Estimated by a model fitted to DFT

Within ML-predicted r²SCAN+rVV10, Pmc21 AlGaN2(100) [wurtzite (11-20)] on P21/c TaON(100) is found to have a separation work of 3.5 J/m².
R-3m PtTe(0001) on P-31m Li2ZrF6(10-10) was studied in ML-predicted r²SCAN+rVV10 (remark: this method failed a lab check: work of separation), where its separation work equals 0.2 J/m².
the rock salt-type CaO(110)–CuAu(101) interface was studied in ML-predicted r²SCAN+rVV10 (remark: this method failed a lab check: a work of adhesion's change between two substrates), where its ideal work of separation (W_sep) equals 1.5 J/m².
Within ML-predicted r²SCAN+rVV10, rhombohedral AgScO2(01-12) with a hexagonal LaGa2(10-11) overlayer (remark: this method failed a lab check: work of separation) is found to have a separation work of 1.3 J/m².
C2/m Ti8Se3(001) on Pnma Ir3Si4(100) was studied in ML-predicted r²SCAN+rVV10, where its separation work equals 3.3 J/m².
Within ML-predicted r²SCAN+rVV10, cubic Ra(110) with a tetragonal In(101) overlayer is found to have a separation work of 1.3 J/m².
Within ML-predicted r²SCAN+rVV10, cubic YN(100) with a tetragonal HfO2(001) overlayer is found to have a separation work of 1.5 J/m².
Na(110) on TaN-ended TaN(11−21) (ε-TaN structure) was studied in ML-predicted r²SCAN+rVV10 (remark: this method has passed no lab check, and failed one on pairs that react), where its ideal work of separation (W_sep) equals 1.2 J/m².
rhombohedral NiS(11-20) with a rhombohedral Ti5Al2C3(0001) overlayer was studied in ML-predicted r²SCAN+rVV10, where its separation work equals 4.1 J/m².
hexagonal Pt2Ge(10-11) with an orthorhombic Nb2C(100) overlayer was studied in ML-predicted r²SCAN+rVV10, where its separation work equals 4.1 J/m².
orthorhombic Y3TaO7(110) with a cubic TaN(100) overlayer was studied in ML-predicted r²SCAN+rVV10 (remark: this method failed a lab check: work of separation), where its separation work equals 2 J/m².
Within ML-predicted r²SCAN+rVV10, monoclinic MoO2(100) with a hexagonal BaAg5(11-21) overlayer is found to have a separation work of 1.2 J/m².
Fd-3m YIr2(111) on P-31m PbSb2O6(11-20) was studied in ML-predicted r²SCAN+rVV10 (remark: this method failed a lab check: work of separation), where its separation work equals 3.7 J/m².
I4/mmm NbPd3(001) on Fd-3m LaRu2(111) was studied in ML-predicted r²SCAN+rVV10, where its separation work equals 3.3 J/m².
rhombohedral RbSmSe2(10-14) with a cubic Si(110) overlayer was studied in ML-predicted r²SCAN+rVV10, where its separation work equals 0.8 J/m².
rhombohedral HgIn(10-14) with a cubic LaZn(100) overlayer was studied in ML-predicted r²SCAN+rVV10, where its separation work equals 2.1 J/m².
monoclinic Nb2Se(001) with an orthorhombic Y4C5(010) overlayer was studied in ML-predicted r²SCAN+rVV10, where its separation work equals 2.1 J/m².
Within ML-predicted r²SCAN+rVV10, orthorhombic Bi2TeO5(100) with a tetragonal CaGeN2(001) overlayer is found to have a separation work of 1.3 J/m².
Within ML-predicted r²SCAN+rVV10, I-4 Ni3P(110) on P-6m2 LiPd(10-10) is found to have a separation work of 2.9 J/m².
Within ML-predicted r²SCAN+rVV10, cubic NiAl(111) with a hexagonal Nd(0001) overlayer is found to have a separation work of 3.2 J/m².
cubic ZrRh3(111) with a cubic Pd(100) overlayer was studied in ML-predicted r²SCAN+rVV10, where its separation work equals 4.2 J/m².
tetragonal Ca4P2O(110) with a cubic KCl(100) overlayer was studied in ML-predicted r²SCAN+rVV10, where its separation work equals 0.4 J/m².
Within ML-predicted r²SCAN+rVV10, cubic SrN2O6(111) with a hexagonal Nb4AlC3(0001) overlayer (remark: this method failed a lab check: work of separation) is found to have a separation work of 4.3 J/m².
cubic PdGa(100) with a tetragonal TiAl(101) overlayer was studied in ML-predicted r²SCAN+rVV10, where its separation work equals 3 J/m².